Machine-learning estimates, not calculations

{"compound": "Ti5Si3(0001) on top of hexagonal Si3N4(0001)", "method": "ML-predicted r2SCAN+rVV10", "remark": "this method failed a lab check: work of separation", "work of separation (WoS) [J/m2]": 3.78}
{"compound": "Ti2InN(10-10) on top of ScPdSb(110)", "method": "ML-predicted r2SCAN+rVV10", "remark": "this method failed a lab check: work of separation", "work of separation (WoS) [J/m2]": 1.36}
{"compound": "Pb(111) on top of ZrGe(001)", "method": "ML-predicted r2SCAN+rVV10", "work of separation (WoS) [J/m2]": 1.39}
{"compound": "CdAs2(100) on top of La2O2Te(101)", "method": "ML-predicted r2SCAN+rVV10", "work of separation (WoS) [J/m2]": 0.61}
{"compound": "Fd-3m YNi2(111) on Fddd InOF(100)", "method": "ML-predicted r2SCAN+rVV10", "remark": "this method failed a lab check: work of separation", "work of separation (WoS) [J/m2]": 3.42}
{"compound": "Rb2SnCl6(100) on top of Ca2Ta2O7(100)", "method": "ML-predicted r2SCAN+rVV10", "work of separation (WoS) [J/m2]": 0.72}
{"compound": "CaMg2N2(10-11) on top of KI(100)", "method": "ML-predicted r2SCAN+rVV10", "work of separation (WoS) [J/m2]": 0.27}
{"compound": "Na(110) on top of SrF2(111)", "method": "ML-predicted r2SCAN+rVV10", "remark": "this method failed a lab check: work of separation", "work of separation (WoS) [J/m2]": 0.29}